- SiGe(100)–PdCu₃ interface: ML-r2SCAN with HSE06 band edges (remark: this method failed a lab check) Schottky barrier height for holes 0.3 eV
- V3B2 on InGaP2(110): ML-r2SCAN with HSE06 band edges (remark: this method failed a lab check) Schottky barrier height for holes 1.0 eV
- AlN(10-10)–Ta₂B interface: ML-r2SCAN with HSE06 band edges (remark: this method failed a lab check) Schottky barrier height for holes 3.2 eV
- SiGe(110)–TiSi interface: ML-r2SCAN with HSE06 band edges (remark: this method failed a lab check) Schottky barrier height for holes 0.4 eV